Surrogate-model predictions

ML-HSE06 hybrid DFT gives the (Lu$_\text{Si}$–K$_\text{i}$) defect complex in α-quartz silica (space group P3$_{2}$21, trigonal) an association energy for neutral pair from neutral constituents (> 0 is attractive) of 7.01 eV. surrogate HSE06 hybrid DFT predicts that the (P$_\text{Ga}$–Sr$_\text{Ga}$) defect complex in β-gallium oxide (space group C2/m, monoclinic) has an association energy for (P$_\text{Ga}$-Sr$_\text{Ga}$)$^{••}$ from P$_\text{Ga}^{••}$ + Sr$_\text{Ga}^{×}$ (> 0 is attractive) of 0.66 eV. ML-estimated HSE06 hybrid DFT predicts that the (O$_\text{N}$–Cl$_\text{i}$) defect complex in aluminum nitride has an association energy for (O$_\text{N}$-Cl$_\text{i}$)$^{•}$ from O$_\text{N}^{•}$ + Cl$_\text{i}^{×}$ (> 0 is attractive) of 0.6 eV. ML-estimated HSE06 hybrid DFT predicts that the (Si$_\text{In}$–Li$_\text{i}$) defect complex in bixbyite indium oxide has an association energy for (Si$_\text{In}$-Li$_\text{i}$)$^{••}$ from Si$_\text{In}^{•}$ + Li$_\text{i}^{•}$ (> 0 is attractive) of 0.1 eV. ML-HSE06 hybrid DFT gives Te on Si's site next to interstitial Co in diamond cubic Si (space group Fd-3m) an association energy for Fermi level at the valence band maximum (> 0 is attractive) of -0.83 eV. ML-predicted HSE06 hybrid DFT predicts that the (Fe$_\text{Hf}$–Ta$_\text{Hf}$) defect complex in hafnium oxide (space group Pca2$_{1}$, orthorhombic) has an association energy for (Fe$_\text{Hf}$-Ta$_\text{Hf}$)$^{×}$ from Fe$_\text{Hf}$′ + Ta$_\text{Hf}^{•}$ (> 0 is attractive) of 0.26 eV. estimated HSE06 hybrid DFT predicts that the (Te$_\text{C}$–Co$_\text{i}$) defect complex in 4H-silicon carbide has an association energy for (Te$_\text{C}$-Co$_\text{i}$)$^{••}$ from Te$_\text{C}^{•}$ + Co$_\text{i}^{•}$ (> 0 is attractive) of 0.01 eV. surrogate HSE06 hybrid DFT gives the (C$_\text{i}$–N$_\text{i}$) defect complex in θ-alumina (space group C2/m, monoclinic) an association energy for (C$_\text{i}$-N$_\text{i}$)$^{•}$ from C$_\text{i}^{•}$ + N$_\text{i}^{×}$ (> 0 is attractive) of 2.47 eV. surrogate HSE06 hybrid DFT gives the (C$_\text{As}$–F$_\text{i}$) defect complex in gallium arsenide an association energy for (C$_\text{As}$-F$_\text{i}$)$^{×}$ from C$_\text{As}$′ + F$_\text{i}^{•}$ (> 0 is attractive) of 0.81 eV. surrogate HSE06 hybrid DFT gives the (Hf$_\text{Ga}$–Sn$_\text{Ga}$) defect complex in gallium nitride an association energy for (Hf$_\text{Ga}$-Sn$_\text{Ga}$)$^{••}$ from Hf$_\text{Ga}^{•}$ + Sn$_\text{Ga}^{•}$ (> 0 is attractive) of -0.45 eV. ML-predicted HSE06 hybrid DFT gives the (C$_\text{O}$–O$_\text{i}$) defect complex in baddeleyite (zirconia) an association energy for (C$_\text{O}$-O$_\text{i}$)′′ from C$_\text{O}^{×}$ + O$_\text{i}$′′ (> 0 is attractive) of 1.39 eV. ML-HSE06 hybrid DFT gives the (C$_\text{O}$–Se$_\text{O}$) defect complex in rutile titanium dioxide an association energy for (C$_\text{O}$-Se$_\text{O}$)′′ from C$_\text{O}$′′ + Se$_\text{O}^{×}$ (> 0 is attractive) of 0 eV. ML-estimated HSE06 hybrid DFT predicts that the (Y$_\text{Sr}$–Fe$_\text{i}$) defect complex in tetragonal strontium titanate has an association energy for Fermi level at the host's own trapped hole's level (> 0 is attractive) of -0.04 eV. ML-predicted HSE06 hybrid DFT predicts that Cu on Hf's site next to interstitial C in HfSiO4 (space group I41/amd) has an association energy for (Cu$_\text{Hf}$-C$_\text{i}$)$^{••}$ from Cu$_\text{Hf}$′′ + C$_\text{i}^{••••}$ (> 0 is attractive) of 4.37 eV.